Approximate values from a learned model for materials that may not exist (not simulated directly)

amorphous Sb23Ta26Se28S23 by ML-r²SCAN with HSE06's shift (remark: a learned potential made the glass; this method failed a lab check) → estimated Tauc band gap 1.55 eV
monolayer SnSe2 on Ta2Se by ML-r²SCAN+rVV10 with HSE06 band edges (remark: this method failed a lab check) → electron barrier height 0.13 eV
Zr-Ga-O glass (cation ratio Zr:Ga = 85:15) by ML-r²SCAN (remark: a learned potential made the glass) → zero-frequency dielectric constant 22.2
PbMn<sub>2</sub>F<sub>6</sub> (Pnma, #62) by ML-r²SCAN+U → hole effective mass m<sub>h</sub>* 14.6 m₀
PtIn<sub>3</sub>Te<sub>5</sub> (P-1, #2) by ML-r²SCAN+rVV10 → shear modulus G 16.2 GPa
Cu<sub>12</sub>MgLa<sub>3</sub>S<sub>15</sub>Cl (R3m, #160) by ML-r²SCAN → shear modulus G 25.2 GPa
monolayer WSSe (Se side down)/Rh (111) by ML-r²SCAN+rVV10 → unrelaxed work of adhesion 1.23 J m-2
Sc<sub>2</sub>Rh<sub>5</sub>ZnSi<sub>2</sub> (P4/mbm, #127) by ML-r²SCAN → ΔE<sub>f</sub> -0.99 eV per atom